{"compound": "two-layer AgNH3Br", "method": "ML-r²SCAN+rVV10", "remark": "this method failed a lab check", "separation work [J m-2]": 0.325}
{"compound": "two-layer Sb4Te3S3", "method": "ML-r²SCAN+rVV10", "remark": "this method failed a lab check", "separation work [J m-2]": 0.301}
{"compound": "two-layer Sb2Se3", "method": "ML-r²SCAN+rVV10", "remark": "this method failed a lab check", "separation work [J m-2]": 0.302}
{"compound": "two-layer MgOsTeO6", "method": "ML-r²SCAN+rVV10", "remark": "this method failed a lab check", "separation work [J m-2]": 0.470}
{"compound": "bilayer Sr2FeO3Br", "method": "ML-r²SCAN+rVV10", "remark": "this method failed a lab check", "separation work [J m-2]": 0.324}
{"compound": "two-layer YCBr", "method": "ML-r²SCAN+rVV10", "remark": "this method failed a lab check", "separation work [J m-2]": 0.226}
{"compound": "two-layer Mg2Al2S5", "method": "ML-r²SCAN+rVV10", "remark": "this method failed a lab check", "separation work [J m-2]": 0.246}
{"compound": "two-layer ScAgP2S6", "method": "ML-r²SCAN+rVV10", "remark": "this method failed a lab check", "separation work [J m-2]": 0.242}